1. Sr3As2S8 [R-3c]: ML-r2SCAN+rVV10 shear modulus 10.5 GPa
2. P63mc CdSe(11-20) on Pbca PdSe2(001): ML-r2SCAN+rVV10 with HSE06 band edges valence offset (film less substrate) -0.85 eV
3. RbY2AgO4 [P-3m1]: ML-r2SCAN, without spin-orbit coupling, averaged at 300 K, over all directions mean hole mass 3.17 mₑ
4. AlPSe3Te [P1], at T = 300 K: ML-r2SCAN+rVV10 isotopically pure lattice thermal conductivity 3.19 W/(m K)
5. NaH2Cl3 [P21/m]: ML-r2SCAN+rVV10 mean electron mass 0.48 m_e
6. Cs8Bi2Te(123) [Immm], from the bulk band edges: ML-HSE ionization energy 2.11 eV
7. non-crystalline Si0.79Ta0.21O1.305N0.533: an ML model of a learned potential density 3.70 g/cm³
8. CoTh2N3 [Immm]: ML-r²SCAN phonon-limited resistivity at 300 K 32.6 μΩ cm
9. CsRb3Na2BiAs [C2]: ML-r2SCAN+rVV10 mean electron mass 0.151 m_e
10. C24H23BrO3 [P1]: ML-r2SCAN+D4 static permittivity 3.74
11. hexagonal SrAl2O4 [P63], substitutional vanadium on the Al site: ML-r2SCAN with HSE06 band edges (remark: further charges may be stable) transition level above valence band (0/-1) 5.38 eV
12. amorphous Ge14Si47Te39: ML-r2SCAN+rVV10 (remark: a learned potential made the glass) density 4.21 g/cm³
13. non-crystalline (Y2O3)0.441(Al2O3)0.288(SiO2)0.198(La2O3)0.072: ML-r²SCAN (remark: a learned potential made the glass) predicted gap with tail states 4.28 eV
14. junction between HgZnSe (18.75% Hg) and GaAsP (6.25% P) on Al0.6875Ga0.3125As(110): ML-HSE06 + SOC (remark: this method failed a lab check) hole barrier from the first layer into the second -0.62 eV
15. non-crystalline Si44As6Sb13Se37 (at.%): an ML model of a learned potential density 3.75 g/cm³
16. junction between β-Al0.5In0.5GaO3 and β-Al0.75In0.25GaO3 on β-Ga2O3(−201): an ML model of a dielectric-dependent hybrid + SOC (remark: this method failed a lab check) electron barrier from the first layer into the second 0.42 eV
17. Fm-3m KI(100)/Immm Li2PdO2(001) interface: ML-r2SCAN+rVV10 with HSE06 band edges valence offset (film less substrate) -0.92 eV
18. P2O5 [Pnma], interstitial Cs, in the growth that favours it most: ML-r2SCAN+rVV10 with HSE06 band edges (remark: further charges may be stable) formation energy with Fermi level in mid gap 2.83 eV
19. Nd2Hf2O7(211) [Fd-3m]: an ML model of the study of adsorption in HSE06+D4 (starting from r2SCAN's structures) adsorption energy of OH by HSE06+D4 -1.36 eV
20. SrZnCr2O8 [R-3]: ML-r²SCAN hole mass 3.5 m_e
21. Pt2Si on 4H-SiC(000-1): ML-r2SCAN with HSE06 band edges (remark: this method failed a lab check) electron barrier 1.18 eV
22. interface between a-Er0.6Sc0.4O1.5 and InGaSb2: ML-r2SCAN with hybrid band edges (remark: a learned potential made the glass; this method failed a lab check; 4f levels left out) electron barrier 2.89 eV
23. a-SiO2/a-HfO2 heterostructure with a ternary oxide interlayer of 75 cation% Te and 25 cation% Ti: ML-r²SCAN (remark: a learned potential made the glass; this method failed a lab check; the HfO2 is largely crystalline) threshold shift -0.784 V
24. In0.4375Al0.3125Ga0.25P/In0.8125Al0.1875As0.9375P0.0625 on GaAs(001): ML-HSE06 + SOC (remark: this method failed a lab check) electron barrier from the first layer into the second -0.53 eV